ML-r2SCAN gives Ti3BeB5 (space group P-62m) a ΔHf of -1.0 eV atom⁻¹.

ML-r²SCAN+rVV10 gives monolayer BiOBr on HfSiS an unrelaxed work of separation W_sep of 0.2 J/m2.

ML-r2SCAN gives BeB4O7 (space group P31c) a static dielectric constant of 6.5.

ML-r2SCAN predicts that Sc4RuAg3 (space group P4/mmm) has a ΔHf of -0.4 eV atom⁻¹.

ML-r²SCAN, quasi-harmonic to first order gives GaTaO4 (space group C2/m) a direction-averaged linear expansion coefficient αL(300 K) computed with the r2SCAN functional of 3 10⁻⁶/K.

ML-r²SCAN+rVV10 with HSE06 band edges gives I-42d CuGaSe2(110) on F-43m AlAs(100) a VBO (CuGaSe2 − AlAs) of 0.2 eV.

ML-r2SCAN gives Sc4AgAlMo4(130) surface (space group P4/m) a work function φ of 3.7 eV.

ML-r2SCAN predicts that ZrPtAu(001) surface (space group P-4m2) has a surface energy σ of 1.8 J/m2.